Output of a DFT surrogate for materials that may not exist (not simulated directly):

ML-r2SCAN meta-GGA gives the H-terminated diamond (001)/AuSn interface an areal energy density of the interface of 0.75 J/m2.
ML-r2SCAN meta-GGA gives a dilute Si solute in V [Im-3m] an E_sol relative to the pure solute element of -1.56 eV.